A fitted model's guesses for possibly hypothetical materials (not first-principles results).

ML-r²SCAN+rVV10 gives Pt(100) on an As$_2$Se$_3$(010) substrate (remark: this method failed a lab check) a work per unit area to separate the interface into two free surfaces of 2.13 J m⁻².

ML-r²SCAN+rVV10 predicts that cubic ZnS(110) on an InP(100) substrate, fit 2 (remark: this method failed a lab check) has a work per unit area to separate the interface into two free surfaces of 0.69 J m⁻².

ML-r²SCAN+rVV10 predicts that Cr$_2$AlC(10$\bar{1}$0) on an InSb(110) substrate (remark: this method failed a lab check) has a work per unit area to separate the interface into two free surfaces of 1.06 J m⁻².

ML-r²SCAN+rVV10 gives Rb$_2$Se(111) on a hexagonal BN(0001) substrate (remark: this method failed a lab check) a work per unit area to separate the interface into two free surfaces of 0.22 J m⁻².

ML-r²SCAN+rVV10 gives Mo$_3$Al$_2$C(110) on a cubic HfO$_2$(111) substrate (remark: this method failed a lab check) a work per unit area to separate the interface into two free surfaces of 1.68 J m⁻².

ML-r²SCAN+rVV10 predicts that I41/amd Mg2NF(001) on P-4m2 AlGaAs2(001) [zincblende (100)] (remark: this method failed a lab check) has a work per unit area to separate the interface into two free surfaces of 1.11 J m⁻².

ML-r²SCAN+rVV10 predicts that TiO$_2$(100) [P4$_2$/mnm] on a rhombohedral InSe(0001) substrate (remark: this method failed a lab check) has a work per unit area to separate the interface into two free surfaces of 0.21 J m⁻².

ML-r²SCAN+rVV10 predicts that MgSe$_2$(100) on a RbCaF$_3$(110) substrate (remark: this method failed a lab check) has a work per unit area to separate the interface into two free surfaces of 0.80 J m⁻².

ML-r²SCAN+rVV10 predicts that NdSe(100) on an As$_2$O$_5$(101) substrate (remark: this method failed a lab check) has a work per unit area to separate the interface into two free surfaces of 3.51 J m⁻².

ML-r²SCAN+rVV10 predicts that Ag$_3$PSe$_4$(010) on a BaAu$_2$P$_4$(001) substrate (remark: this method failed a lab check) has a work per unit area to separate the interface into two free surfaces of 0.67 J m⁻².

ML-r²SCAN+rVV10 predicts that SrSnO$_3$(010) on a WSe$_2$(0001) substrate (remark: this method failed a lab check) has a work per unit area to separate the interface into two free surfaces of 0.53 J m⁻².

ML-r²SCAN+rVV10 gives LaS(100) on a Cr(100) substrate (remark: this method failed a lab check) a work per unit area to separate the interface into two free surfaces of 1.49 J m⁻².